Estimates from a network trained on simulations (not first-principles results)

With ML-r2SCAN+rVV10 with HSE06 band edges, we obtain for a tetragonal Ta₂Ni(110)/trigonal HfS₂(0001) stack (remark: this method failed a lab check) an electron barrier height of 0.22 eV. With ML-r2SCAN+rVV10 with HSE06 band edges, we obtain for C2/c Cu6Sn5(100) on I4/mmm Bi2O2Te(103) (remark: this method failed a lab check) an electron barrier height of -0.44 eV. Calculations on Pm-3m ScAl3(110) on F-43m AlP(100) with ML-r2SCAN+rVV10 with HSE06 band edges (remark: this method failed a lab check) yield an electron barrier height of 0.79 eV. With ML-r2SCAN+rVV10 with HSE06 band edges, we obtain for a hexagonal TiB₂(101̄2)/orthorhombic MgB₇(010) stack, fit 4 (remark: this method failed a lab check) an electron barrier height of 0.96 eV. With ML-r2SCAN+rVV10 with HSE06 band edges, we obtain for a fcc Ag(111)/cubic SrTiO₃(110) stack (remark: this method failed a lab check) an electron barrier height of 0.22 eV. With ML-r2SCAN+rVV10 with HSE06 band edges, we obtain for a trigonal Ta₂C(101̄0)/kesterite Cu₂ZnSnS₄(100) stack (remark: this method failed a lab check) an electron barrier height of 0.46 eV. Calculations on a fcc Ni(111)/hexagonal AgCoO₂(101̄0) stack with ML-r2SCAN+rVV10 with HSE06 band edges (remark: this method failed a lab check) yield an electron barrier height of 1.28 eV. With ML-r2SCAN+rVV10 with HSE06 band edges, we obtain for a tetragonal TiAl₃(001)/trigonal CaMg₂As₂(0001) stack, fit 2 (remark: this method failed a lab check) an electron barrier height of 0.62 eV. With ML-r2SCAN+rVV10 with HSE06 band edges, we obtain for an orthorhombic PtGe(101)/rhombohedral RbPrSe₂(101̄4) stack (remark: this method failed a lab check; 4f levels left out) an electron barrier height of 1.00 eV. Calculations on a cubic ScPt₃(110)/tetragonal ZnF₂(100) stack with ML-r2SCAN+rVV10 with HSE06 band edges (remark: this method failed a lab check) yield an electron barrier height of 1.45 eV. Calculations on a hexagonal Ta₂AlC(0001)/monoclinic ZnV₂O₆(101̄) stack with ML-r2SCAN+rVV10 with HSE06 band edges (remark: this method failed a lab check) yield an electron barrier height of 0.46 eV. With ML-r2SCAN+rVV10 with HSE06 band edges, we obtain for a cubic DyH₂(111)/cubic BeS(111)A stack, fit 4 (remark: this method failed a lab check; 4f levels left out) an electron barrier height of 0.96 eV. With ML-r2SCAN+rVV10 with HSE06 band edges, we obtain for a trigonal Ti₆O(101̄0)/orthorhombic MgGeN₂(120) stack (remark: this method failed a lab check) an electron barrier height of 1.27 eV. With ML-r2SCAN+rVV10 with HSE06 band edges, we obtain for a cubic MgAu(110)/zinc-blende AlSb(111)B stack, fit 3 (remark: this method failed a lab check) an electron barrier height of 1.10 eV. Calculations on a cubic CoAl(110)/β-NaN₃(011̄2) stack with ML-r2SCAN+rVV10 with HSE06 band edges (remark: this method failed a lab check) yield an electron barrier height of 2.38 eV. With ML-r2SCAN+rVV10 with HSE06 band edges, we obtain for a cubic AuZn(110)/LaCuTe₂(110) [P2₁/c] stack (remark: this method failed a lab check) an electron barrier height of 0.48 eV. With ML-r2SCAN+rVV10 with HSE06 band edges, we obtain for a rock-salt TbAs(100)/cubic HfO₂(111) stack (remark: this method failed a lab check; 4f levels left out) an electron barrier height of 1.47 eV. Calculations on a NaTl-type LiGa(110)/orthorhombic As₂O₅(110) stack, fit 4 with ML-r2SCAN+rVV10 with HSE06 band edges (remark: this method failed a lab check) yield an electron barrier height of 0.17 eV. With ML-r2SCAN+rVV10 with HSE06 band edges, we obtain for a fcc Ni(110)/tetragonal AgInS₂(101) stack (remark: this method failed a lab check) an electron barrier height of 0.23 eV. Calculations on a tetragonal TiAl₃(101)/orthorhombic SrSiO₃(001) stack with ML-r2SCAN+rVV10 with HSE06 band edges (remark: this method failed a lab check) yield an electron barrier height of 1.02 eV. With ML-r2SCAN+rVV10 with HSE06 band edges, we obtain for P4/nmm HfSiS(001) on P3121 GaPO4(10-10) (remark: this method failed a lab check) an electron barrier height of 0.68 eV. With ML-r2SCAN+rVV10 with HSE06 band edges, we obtain for Fm-3m Ca(100) on C2/m In2Si2O7(010) (remark: this method failed a lab check) an electron barrier height of 0.25 eV. Calculations on a monoclinic MoO₂(101̄)/cubic Tl₂PtCl₆(110) stack with ML-r2SCAN+rVV10 with HSE06 band edges (remark: this method failed a lab check) yield an electron barrier height of 0.44 eV. Calculations on a cubic YB₆(110)/monoclinic Zn₂V₂O₇(110) stack with ML-r2SCAN+rVV10 with HSE06 band edges (remark: this method failed a lab check) yield an electron barrier height of 0.33 eV. With ML-r2SCAN+rVV10 with HSE06 band edges, we obtain for Pm-3m AuZn(110) on P63/mmc GaS(0001) (remark: this method failed a lab check) an electron barrier height of 0.66 eV. Calculations on a cubic Mo₃Ga(100)/cubic CeO₂(110) stack with ML-r2SCAN+rVV10 with HSE06 band edges (remark: this method failed a lab check) yield an electron barrier height of 0.71 eV. With ML-r2SCAN+rVV10 with HSE06 band edges, we obtain for P63/mcm Hf5Si3(10-10) on R-3m Bi2Te3(0001) (remark: this method failed a lab check) an electron barrier height of -0.56 eV. Calculations on a trigonal TiSe₂(0001)/tetragonal SrWO₄(112) stack with ML-r2SCAN+rVV10 with HSE06 band edges (remark: this method failed a lab check) yield an electron barrier height of 3.18 eV. Calculations on a cubic TbHg(100)/orthorhombic SrN₆(113) stack with ML-r2SCAN+rVV10 with HSE06 band edges (remark: this method failed a lab check; 4f levels left out) yield an electron barrier height of 0.84 eV. Calculations on a δ-NbN(100)/SiO₂(001) [I4̄2d] stack with ML-r2SCAN+rVV10 with HSE06 band edges (remark: this method failed a lab check) yield an electron barrier height of 3.09 eV. With ML-r2SCAN+rVV10 with HSE06 band edges, we obtain for Fm-3m Cu(100) on I4/mmm Ba3Ti2O7(001) (remark: this method failed a lab check) an electron barrier height of 0.88 eV. With ML-r2SCAN+rVV10 with HSE06 band edges, we obtain for a monoclinic NbAs₂(101̄)/tetragonal Ba₄Sb₂O(001) stack (remark: this method failed a lab check) an electron barrier height of 0.86 eV.